Estimated by a model fitted to DFT

- NiSi2(111) (Fm-3m) on a ThTe(110) (Pm-3m) substrate: ML-r2SCAN+rVV10 interfacial work of separation 2 J m⁻²
- MgAu(110) (Pm-3m) on a CuGaSe2(110) (I-42d) substrate: ML-r2SCAN+rVV10 (remark: this method failed a lab check: work of separation) interfacial work of separation 1 J m⁻²
- ScPt3(100) (Pm-3m) on a La2O3(0001) (P-3m1) substrate: ML-r2SCAN+rVV10 (remark: this method failed a lab check: work of separation) interfacial work of separation 1.5 J m⁻²
- SrMg2As2(0001) (P-3m1) on a MgB4(100) (Pnma) substrate: ML-r2SCAN+rVV10 interfacial work of separation 1.2 J m⁻²
- NdGa2(10-11) (P6/mmm) on a Tm(0001) (P63/mmc) substrate: ML-r2SCAN+rVV10 interfacial work of separation 2.6 J m⁻²
- K(100) (Im-3m) on a Fe3O4(100) (Fd-3m) substrate: ML-r2SCAN+rVV10 interfacial work of separation 1.1 J m⁻²
- Fm-3m Yb(100) on I-42d CaGeN2(001): ML-r2SCAN+rVV10 (remark: this method failed a lab check: work of separation) interfacial work of separation 2.3 J m⁻²
- Ti3O(0001) (P-31c) on a SiO2(101) (I-42d) substrate: ML-r2SCAN+rVV10 (remark: this method failed a lab check: work of separation) interfacial work of separation 3.7 J m⁻²
- P21/m TiS3(001) on Fd-3m ZnGa2O4(110): ML-r2SCAN+rVV10 interfacial work of separation 0.4 J m⁻²
- W(110) on KTaO3(110) (cubic perovskite structure): ML-r2SCAN+rVV10 (remark: this method failed a lab check: a work of adhesion's change between two substrates) interfacial work of separation 1.6 J m⁻²
- LiZn(110) (Fd-3m) on an IrO2(110) (P42/mnm) substrate: ML-r2SCAN+rVV10 interfacial work of separation 3.2 J m⁻²
- HfN(100) (Fm-3m) on a ZnAl2S4(100) (Fd-3m) substrate: ML-r2SCAN+rVV10 (remark: this method failed a lab check: work of separation) interfacial work of separation 1.5 J m⁻²
- GdScO3(110) (Pnma) on a LaInO3(110) (Pnma) substrate: ML-r2SCAN+rVV10 interfacial work of separation 3.5 J m⁻²
- Al(110) (Fm-3m) on a Cu2ZnSnSe4(001) (I-4) substrate: ML-r2SCAN+rVV10 (remark: this method failed a lab check: work of separation) interfacial work of separation 1.4 J m⁻²
- Li2PdO2(001) (Immm) on a BaMg2P2(0001) (P-3m1) substrate: ML-r2SCAN+rVV10 interfacial work of separation 1.3 J m⁻²
- Rh2P(100) (Fm-3m) on a PdTe(10-10) (P63/mmc) substrate: ML-r2SCAN+rVV10 interfacial work of separation 2.6 J m⁻²
- Pm-3m MgAg(110) on P42/m PdS(110): ML-r2SCAN+rVV10 (remark: this method failed a lab check: work of separation) interfacial work of separation 1.9 J m⁻²
- K2SiF6(110) (Fm-3m) on a La2Zr2O7(110) (Fd-3m) substrate: ML-r2SCAN+rVV10 interfacial work of separation 0.5 J m⁻²
- TiSb2(112) (I4/mcm) on a Pt2Ge(11-21) (P-62m) substrate: ML-r2SCAN+rVV10 interfacial work of separation 2.3 J m⁻²
- P4/nmm LaOF(100) on I-42d ZnGeAs2(101): ML-r2SCAN+rVV10 interfacial work of separation 0.8 J m⁻²
- interface between V(110) and YSi(010): ML-r2SCAN+rVV10 (remark: this method has passed no lab check, and failed one on pairs that react) interfacial work of separation 2.6 J m⁻²
- Bi2Al4O9(001) (Pbam) on a SrTiN2(001) (P4/nmm) substrate: ML-r2SCAN+rVV10 interfacial work of separation 0.9 J m⁻²
- CuAu(101) (P4/mmm) on a ZnF2(110) (P42/mnm) substrate: ML-r2SCAN+rVV10 (remark: this method failed a lab check: work of separation) interfacial work of separation 0.6 J m⁻²
- Pt2Si(112) (I4/mmm) on a Pd7Se4(110) (P21212) substrate: ML-r2SCAN+rVV10 interfacial work of separation 2.5 J m⁻²
- R-3 ZnGeO3(0001) on P4mm PbTiO3(100): ML-r2SCAN+rVV10 interfacial work of separation 1.3 J m⁻²
- Nb5Se4(110) (I4/m) on a RuAl(110) (Pm-3m) substrate: ML-r2SCAN+rVV10 interfacial work of separation 2.1 J m⁻²
- Zn(0001) (P63/mmc) on a BaI2(101) (Pnma) substrate: ML-r2SCAN+rVV10 (remark: this method failed a lab check: work of separation) interfacial work of separation 0.3 J m⁻²
- SrCaSi(100) (Pnma) on a TcP3(100) (Pnma) substrate: ML-r2SCAN+rVV10 interfacial work of separation 1.4 J m⁻²
- BaZnO2(10-10) (P3121) on a CdSnAs2(101) (I-42d) substrate: ML-r2SCAN+rVV10 interfacial work of separation 0.8 J m⁻²
- interface between La(001) and Zr-terminated SrZrO3(101): ML-r2SCAN+rVV10 (remark: this method failed a lab check: a work of adhesion's change between two substrates) interfacial work of separation 1.7 J m⁻²
- interface between RuAl(110) and Nb2O5(110): ML-r2SCAN+rVV10 (remark: this method failed a lab check: a work of adhesion's change between two substrates) interfacial work of separation 1.3 J m⁻²
- Pd(001) on Ti-ended Ti5Si3(0001) (Mn5Si3 structure): ML-r2SCAN+rVV10 (remark: this method has passed no lab check, and failed one on pairs that react) interfacial work of separation 4.9 J m⁻²